Surrogate-model predictions

1. Fm-3m Na2S(111) on R-3m RbSmS2(0001): ML-predicted r²SCAN+rVV10 W_sep 0.44 J/m²